Learned estimates of DFT results for possibly hypothetical materials

formula & space group & case & theory & remark & result \\
\hline
SnCd2GeP4 & I-4, no. 82 & substitutional Er impurity at the Cd site (Er_Cd), in the growth that favours it most & ML-r²SCAN with HSE06 band edges & further charges may be stable & formation energy with the Fermi level at midgap 1.5 eV \\
amorphous As–Te (7 at.% As and 93 at.% Te) & - & - & ML-HSE06 hybrid DFT & a learned potential made the glass & predicted electronic gap not counting tail states 1.1 eV \\
Cmcm ZrGe2 (010)/Pm-3m KZnF3 (110) & - & - & ML-r²SCAN+rVV10 with HSE06 band edges & this method failed a lab check & n-type Schottky barrier 1.5 eV \\
Na2ZnBiO4 & Pmn21 & Na migration by the vacancy mechanism, charge: 1, path: the easiest & ML-r²SCAN on a learned potential's paths & - & E_mig 0.7 eV \\
Co2LaSiGe & P-1, no. 2 & - & ML-r2SCAN meta-GGA & without LO-TO splitting & highest optical phonon frequency at Γ 353 cm-1 \\
amorphous GeAlON (26.5 at.% Ge, 12.5 at.% Al, 39.7 at.% O and 21.4 at.% N) & - & - & ML-r2SCAN meta-GGA & a learned potential made the glass & energy of formation per atom -1.8 eV per atom \\
AlSb/In0.4375Ga0.5625P heterojunction, strained to Ge0.96875Sn0.03125 (001) & - & - & ML-HSE06+SOC & this method failed a lab check & conduction band offset of In0.4375Ga0.5625P with respect to AlSb 0.1 eV \\
Tl8Rb3K8FrI20 & P-1, no. 2 & - & ML-r²SCAN+rVV10 & - & effective mass of holes 2.7 m_0 \\
VTe2/1L GaSe junction & - & - & ML-r²SCAN+rVV10 & - & unrelaxed work of separation W_sep 0.3 J/m² \\
amorphous strontium hafnium oxide (Hf/(Sr+Hf) = 0.1) & - & - & ML-r²SCAN+rVV10 & a learned potential made the glass & E-modulus 56 GPa \\
Pm-3m HfRu (110)/P63/mcm Mn5Ge3 (0001) stack & - & - & ML-r²SCAN+rVV10 & this method failed a lab check & work of separation 3.3 J/m² \\
LiSr3SbO6 & P1 & - & ML-r2SCAN meta-GGA & - & average electron effective mass 0.5 m_0 \\